ML estimates for materials that may not exist (not first-principles results).

ML-r²SCAN+rVV10 predicts that amorphous 37SrO–37HfO₂–14ZrO₂–12SiO₂ (mol%) (remark: a learned potential made the glass) has a modulus of elasticity in tension of 88 GPa.